All values below are estimates from a machine-learned model of what the named method would give, not calculations or measurements. Some random noise has been added.

The ML-predicted r2SCAN+rVV10 number for the interfacial work of separation of Ti(0001) on Al-ended 211 MAX-type Ti2AlC(0001) with 5.3 atoms of N per square nanometre where the two meet (remark: this method has passed no lab check, and failed one on pairs that react) is 3.17 J/m2.
ML-predicted r2SCAN predicts the interfacial work of separation (both surfaces relaxed, impurity retained by the one that binds it more strongly) for Ti(0001) in contact with Sr-ended orthorhombic perovskite-type SrHfO3(010) across an interface containing 8.5 B atoms per square nanometre (remark: not checked against measurements) to be 1.52 J/m².
ML-predicted r2SCAN+rVV10 relaxed work of separation for Ta(110) bonded to AlF3(10-10) (rhombohedral trifluoride structure) with P at a dose of 1.3e15 cm^-2 in between (remark: this method failed a lab check: a work of adhesion's change between two substrates): about 0.3 J/m².
Checked the ML-predicted r2SCAN+rVV10 impurity-modified work of separation for Si-ended CoSi(111) (FeSi structure) coated with Sb(0001), with S impurities at 7.5e14 cm⁻² at the boundary (remark: this method has passed no lab check, and failed one on pairs that react) and got 0.4 J/m2.
The value we adopt for the ML-predicted r2SCAN relaxed work of separation (impurity left on the energetically preferred surface) of the interface between La(001) and Hf-ended SrHfO3(101) (orthorhombic perovskite structure) containing an amount of S equivalent to 2.00 ML (remark: not checked against measurements) is 0.5 J/m2.
In the case of the In(101)/rock salt-type LiF(001) boundary decorated with 1/2 ML of N (remark: not checked against measurements), the relaxed work of separation (cost per unit area of detaching the film, with the impurity on the more favourable face) from ML-predicted r2SCAN is 0.3 J/m².
Based on ML-predicted r2SCAN, the film-substrate work of separation (including relaxation, with the impurity remaining on the surface where it is more stable) for TaN-ended TaN(11-21) (ε-TaN structure) covered first with an amount of Mn equivalent to 2.11 ML and then with Sb(0001) (remark: not checked against measurements) is estimated at 2.7 J/m2.
In the case of In(101)/TiN(110) (rock salt structure) with F at an areal density of 8.6 nm^-2 between film and substrate (remark: this method has passed no lab check, and failed one on pairs that react), the relaxed separation work (lower of the values for leaving the impurity on the film or on the substrate) from ML-predicted r2SCAN+rVV10 is about 0.47 J/m2.
The table lists the ML-predicted r2SCAN+rVV10 relaxed film-substrate work of separation for Nb(110)/rutile-type SnO2(100) with B at a coverage of 0.42 ML between film and substrate (remark: this method failed a lab check: a work of adhesion's change between two substrates) as 2.6 J/m².
We report the ML-predicted r2SCAN impurity-modified work of separation for Sr-ended orthorhombic perovskite-type SrHfO3(101) coated with Pd(001), with 0.56 ML of Mg at the boundary (remark: not checked against measurements) as 1.30 J/m².
Based on ML-predicted r2SCAN+rVV10, the interfacial work of separation for Pd(001)/C-ended WC(0001) (tungsten carbide structure) with B at 9.1 atoms per nm² between film and substrate (remark: this method has passed no lab check, and failed one on pairs that react) is estimated at 2.1 J/m2.
At the ML-predicted r2SCAN+rVV10 level, the impurity-modified work of separation for Pt(111)/O-ended delafossite-type PtCoO2(0001) with a sheet density of 4.2e14 S atoms per cm² between film and substrate (remark: this method has passed no lab check, and failed one on pairs that react) is 0.6 J/m2.
The interfacial work of separation (both surfaces relaxed, impurity retained by the one that binds it more strongly) that ML-predicted r2SCAN assigns to Sb(0001) on S-ended Ti2SC(0001) (211 MAX structure) with 3.8 atoms/nm² of Cl between them (remark: not checked against measurements) is about 0.0 J/m2.
For the Mo(110)/Ni2Si(100) (Co2Si structure) interface after the addition of 7.7 Mg atoms per square nanometre (remark: this method has passed no lab check, and failed one on pairs that react), we find the ML-predicted r2SCAN+rVV10 relaxed work of separation (impurity left on the energetically preferred surface) to be about 3.0 J/m2.
This section concerns Cu(001) deposited over H at 0.58 monolayer coverage on B-ended aluminium diboride-type TiB2(0001) (remark: not checked against measurements), whose relaxed interfacial work of separation in ML-predicted r2SCAN is about 1.6 J/m².
